# Approximate values from a learned model for possibly hypothetical materials

γ-Li3PO4, P vacancy hopping, ion charge: 2, path: the easiest
functional: ML-r²SCAN+U on a learned potential's paths
migration barrier: 1.97 eV

W5Si4 (space group #87), interstitial W (W_i) diffusion, path: the easiest
functional: ML-r²SCAN on a learned potential's paths
migration barrier: 0.80 eV

C21H15ClO (space group #9), H vacancy hopping, ion charge: 2, path: the easiest
functional: ML-r²SCAN on a learned potential's paths
migration barrier: 0.73 eV

BeSe (space group #216), Be vacancy hopping, ion charge: 2, path: the easiest
functional: ML-r²SCAN on a learned potential's paths
migration barrier: 1.67 eV

Mg3BeTe4 (space group #215), interstitial Te (Te_i) diffusion, path: the easiest
functional: ML-r²SCAN+rVV10 on a learned potential's paths
migration barrier: 0.28 eV

KSbTe2 (space group #227), Te vacancy hopping, ion charge: -2, path: the easiest
functional: ML-HSE06 on a learned potential's paths
migration barrier: 0.69 eV

YGaO3 (space group #62), O vacancy hopping, ion charge: -2, path: the easiest
functional: ML-r²SCAN on a learned potential's paths
migration barrier: 0.58 eV

ZrV2O5 (space group #14), Zr vacancy hopping, ion charge: 3, path: the easiest
functional: ML-r²SCAN+U on a learned potential's paths
migration barrier: 2.52 eV

MgTiO2 (space group #12), Mg vacancy hopping, ion charge: 2, path: the easiest
functional: ML-r²SCAN on a learned potential's paths
migration barrier: 1.39 eV

VSi2 (space group P6422), Si migration by the vacancy mechanism, path: the easiest
functional: ML-r²SCAN on a learned potential's paths
migration barrier: 0.51 eV

SrPt2Os (space group P6222), Pt migration by the vacancy mechanism, path: the easiest
functional: ML-r²SCAN on a learned potential's paths
migration barrier: 1.70 eV

TmMgSn (space group #189), Tm vacancy hopping, path: the easiest
functional: ML-r²SCAN on a learned potential's paths
migration barrier: 1.87 eV

La2Mg (space group #62), La vacancy hopping, path: the easiest
functional: ML-r²SCAN on a learned potential's paths
migration barrier: 0.39 eV

La3MgAlS7 (space group #173), Al vacancy hopping, ion charge: 2, path: the easiest
functional: ML-HSE06 on a learned potential's paths
migration barrier: 1.47 eV

UTiO5 (space group C2/c), Ti migration by the vacancy mechanism, charge: 2, path: the easiest
functional: ML-r²SCAN on a learned potential's paths
migration barrier: 2.06 eV

YMn6P3N10 (space group #143), interstitial Y (Y_i) diffusion, ion charge: 3, path: the easiest
functional: ML-r²SCAN on a learned potential's paths
migration barrier: 1.96 eV

RbH2PO4 (space group #14), interstitial H (H_i) diffusion, ion charge: 1, path: the easiest
functional: ML-HSE06 on a learned potential's paths
migration barrier: 0.32 eV

Mg2ZrO4 (space group #95), Mg vacancy hopping, ion charge: 2, path: the easiest
functional: ML-r²SCAN on a learned potential's paths
migration barrier: 0.74 eV

Co2GeTe (space group #139), Co vacancy hopping, path: the easiest
functional: ML-r²SCAN on a learned potential's paths
migration barrier: 1.39 eV

ordered ZnSe0.25S0.75 (space group #215), interstitial Zn (Zn_i) diffusion, ion charge: 2, path: the easiest
functional: ML-HSE06 on a learned potential's paths
migration barrier: 0.63 eV

YTaO4 (space group #60), Y vacancy hopping, ion charge: 3, path: the easiest
functional: ML-r²SCAN on a learned potential's paths
migration barrier: 2.54 eV

BaSnO3 (space group #99), O vacancy hopping, ion charge: -2, path: the easiest
functional: ML-r²SCAN on a learned potential's paths
migration barrier: 0.75 eV

Cs2Na12S7 (space group #147), Na vacancy hopping, ion charge: 3, path: the easiest
functional: ML-r²SCAN on a learned potential's paths
migration barrier: 0.46 eV

Pt, Pt vacancy hopping, path: the easiest
functional: ML-r²SCAN on a learned potential's paths
migration barrier: 1.27 eV

LaCoUO6 (space group #149), La vacancy hopping, ion charge: 3, path: the easiest
functional: ML-r²SCAN+U on a learned potential's paths
migration barrier: 2.53 eV

Li2CoSnS4 (space group #121), interstitial Li (Li_i) diffusion, ion charge: 1, path: the easiest
functional: ML-r²SCAN on a learned potential's paths
migration barrier: 0.50 eV

Sr6Te2SO3 (space group #15), interstitial Sr (Sr_i) diffusion, ion charge: 2, path: the easiest
functional: ML-HSE06 on a learned potential's paths
migration barrier: 0.69 eV

ZnGa2O4 (space group #74), interstitial Zn (Zn_i) diffusion, ion charge: 2, path: the easiest
functional: ML-HSE06 on a learned potential's paths
migration barrier: 0.07 eV

LaAl2GaO6 (space group P-1), O migration by the vacancy mechanism, charge: -2, path: the easiest
functional: ML-r²SCAN on a learned potential's paths
migration barrier: 0.77 eV

Ba2Ra2H14C9O10 (space group #150), interstitial Ra (Ra_i) diffusion, ion charge: 1, path: the easiest
functional: ML-HSE06 on a learned potential's paths
migration barrier: 1.29 eV

MnF2 (space group #141), interstitial F (F_i) diffusion, ion charge: -1, path: the easiest
functional: ML-HSE06 on a learned potential's paths
migration barrier: 0.05 eV

La4Bi6O15 (space group #10), interstitial Bi (Bi_i) diffusion, ion charge: 3, path: the easiest
functional: ML-HSE06 on a learned potential's paths
migration barrier: 0.93 eV